Approximate values from a learned model (not calculations)

Nb2SnCoO8 (C2/m, monoclinic) was studied in ML-r²SCAN+U shifted to the HSE06 gap, where its refractive index at 589 nm (along c) equals 2.35.
NbCr (Pm-3m) was studied in ML-r2SCAN, where its cohesive energy with spin-orbit coupling equals 4.77 eV/atom.